Estimates, from a fitted model

Columns: ML-estimated atomic volume Ω [Å³/atom]; ML-estimated Youngs modulus [GPa]; ML-estimated formation energy [eV atom⁻¹]; ML-estimated highest phonon frequency [cm⁻¹]
Cd2P2H10CBr2O11 11.48 37.1 -1.40 3164
InNiNO5 11.41 99 -1.09 1367
Ru2Sb2H4O11 10.07 127 -1.29 2077
Mn5Lu 15.01 149 -0.12 281
La1.8Sr0.2CuO4 (I4/mmm, no. 139) 13.56 187 -2.90 592
FeN2 8.07 396 0.14 953
NH4NbOF3 9.83 39.3 -1.73 2773
InCa2LiSi2 22.5 90 -0.49 362